Machine-learning estimates, not calculations

With ML-estimated HSE06 hybrid DFT, we obtain for Te on O's site next to W on Al's site in alpha-Al2O3 (R-3c) (remark: shallow levels aren't counted) an Ec − ε(3+/2+) of 5.52 eV.
With estimated HSE06 hybrid DFT, we obtain for Ca on Si's site next to Ga on Si's site in α-quartz SiO2 (P3221) (remark: shallow levels aren't counted) an Ec − ε(2−/3−) of 3.02 eV.
Calculations on the Be(Si)–O(Si) pair in HfSiO₄ (hafnium silicate) (I4₁/amd) with ML-predicted HSE06 hybrid DFT (remark: shallow levels aren't counted) yield an Ec − ε(0/−) of 5.24 eV.